Machine-learning estimates, not calculations

crystal	functional	work of interfacial separation [J m-2]
film of tetragonal ScPO4 (100) on orthorhombic BaZnF4 (010)	ML-predicted r2SCAN+rVV10	0.7